Surrogate-model predictions

NaNO₃(0001) (R3̄c) covered by NbGe₂(0001) (P6₂22) by ML-predicted r2SCAN+rVV10 (remark: this method failed a lab check: work of separation) -> work of separation (WoS) 1.67 J/m^2
Ca₃BiN(100) (Pm3̄m) covered by SiO₂(001) (I4̄2d) by ML-predicted r2SCAN+rVV10 -> work of separation (WoS) 3.16 J/m^2